- melt-quenched amorphous gallium titanium aluminum oxide (Ti/(Ga+Ti+Al) = 0.34, Al/(Ga+Ti+Al) = 0.3): ML-r2SCAN (remark: a learned potential made the glass) dielectric constant κ (static) 14.6
- Ag₂La₂O₂SeS (space group P4mm): ML-r2SCAN high-frequency relative permittivity 6.50
- interface between Pt₂Si and In₂AsP(001): ML-r2SCAN interface energy per unit area 0.80 J/m^2
- ordered Ag₃Ta₀.₅Nb₀.₅S₄ (space group F4̄3m), antisite tantalum on the niobium sublattice (Ta_Nb), in the growth environment that most promotes this defect: ML-r2SCAN with HSE06 band edges (remark: further charges may be stable) defect formation enthalpy with the Fermi energy at midgap 0.05 eV
- AuCu₃Sc₄(0 1 0) surface (space group Pmmm): ML-r2SCAN electron work function 3.60 eV
- Mg₃GeO₅ (space group P2₁), absolute temperature 300 K: ML-r2SCAN lattice thermal conductivity κl in the absence of isotopic disorder 7.2 W/mK
- Mn₈N(1 1 0) surface (space group P4₂/mnm): ML-r2SCAN γ_surf 1.56 J/m^2
- Ti₂MgCa₄O₁₂ (space group C2): ML-r2SCAN+U and HSE06 high-frequency relative permittivity 3.54